Estimates for ideal, clean interfaces

Crystal  Method  Remark  Work of separation [J/m2]
cubic La2Sn2O7 (100) covered by monoclinic GdTaO4 (001)  estimated r2SCAN+rVV10  -  1.5
R-3m KPrO2(0001) on P-3m1 SrMg2N2(0001)  estimated r2SCAN+rVV10  -  0.5
orthorhombic SnWO4 (010) covered by cubic K2Te (111)  estimated r2SCAN+rVV10  -  0.7
cubic NbRh3 (111) covered by orthorhombic LaRh (010)  estimated r2SCAN+rVV10  -  2.9
Pnma Co2Si(101) on Pm-3m CsPbF3(100)  estimated r2SCAN+rVV10  this method failed a lab check: work of separation  1
trigonal PtSe2 (0001) covered by orthorhombic TaIrTe4 (001)  estimated r2SCAN+rVV10  -  0.3
Pmmn Cu3Al(100) on Fm-3m Co2FeAl(110)  estimated r2SCAN+rVV10  -  3.5
tetragonal TlInSe2 (110) covered by tetragonal In (101)  estimated r2SCAN+rVV10  this method failed a lab check: work of separation  0.6
tetragonal AgYTe2 (001) covered by cubic LiZn (100)  estimated r2SCAN+rVV10  this method failed a lab check: work of separation  0.7
cubic Pb (111) covered by orthorhombic Pd3S (111)  estimated r2SCAN+rVV10  -  2.4
cubic MgPd (110) covered by cubic BaMoO3 (110)  estimated r2SCAN+rVV10  -  1.4
tetragonal MoSi2 (101) covered by orthorhombic SrSn (111)  estimated r2SCAN+rVV10  -  1.6
cubic YNiSb (110) covered by tetragonal Sn (110)  estimated r2SCAN+rVV10  this method failed a lab check: work of separation  1.6
TaN (10-10) (P-62m) covered by trigonal Ti3O (0001)  estimated r2SCAN+rVV10  -  6.4
P213 OsSi(100) on P63/mmc BaNiO3(11-20)  estimated r2SCAN+rVV10  -  2.7
Cmcm CaAg(010) on R-3m RbLuO2(10-14)  estimated r2SCAN+rVV10  this method failed a lab check: work of separation  0.5
orthorhombic ZrSi2 (021) covered by tetragonal MnIr (112)  estimated r2SCAN+rVV10  -  3.8
SiC (111)B (F-43m) covered by hexagonal Pd2Si (0001)  estimated r2SCAN+rVV10  this method failed a lab check: work of separation  3.7
orthorhombic Cr3C2 (101) covered by cubic TbTe (100)  estimated r2SCAN+rVV10  -  2.2
P31c Si3N4(10-10) on Pnma PrScO3(100)  estimated r2SCAN+rVV10  -  3.1
tetragonal Th2N2Te (103) covered by cubic PrCd (110)  estimated r2SCAN+rVV10  this method failed a lab check: work of separation  1.2
orthorhombic SrCaSi (001) covered by tetragonal NbPd3 (112)  estimated r2SCAN+rVV10  this method failed a lab check: work of separation  2.2
Ti-terminated Ti3AlC2 (0001) (312 MAX structure)–Au (001) interface  estimated r2SCAN+rVV10  this method has passed no lab check, and failed one on pairs that react  4.3
orthorhombic Fe3Al2Si4 (010) covered by tetragonal Ti5Se4 (100)  estimated r2SCAN+rVV10  -  2.1
cubic LaN (100) covered by monoclinic BiVO4 (010)  estimated r2SCAN+rVV10  -  1.4
cubic YZn (100) covered by hexagonal Ho (0001)  estimated r2SCAN+rVV10  -  2.7
cubic Ti3AlN (100) covered by cubic TmIn3 (100)  estimated r2SCAN+rVV10  -  2.5
orthorhombic Cs2S (100) covered by TaN (10-10) (P-6m2)  estimated r2SCAN+rVV10  this method failed a lab check: work of separation  0.6
tetragonal CuAlSe2 (110) covered by cubic YP (100)  estimated r2SCAN+rVV10  this method failed a lab check: work of separation  0.9
rhombohedral IrF3 (10-14) covered by cubic Ir (111)  estimated r2SCAN+rVV10  this method failed a lab check: work of separation  2.7
trigonal MgBr2 (0001) covered by monoclinic CoGe (100)  estimated r2SCAN+rVV10  this method failed a lab check: work of separation  0.2
Fm-3m Co2MnGa(110) on Pm-3m ThRh3(110)  estimated r2SCAN+rVV10  -  4.5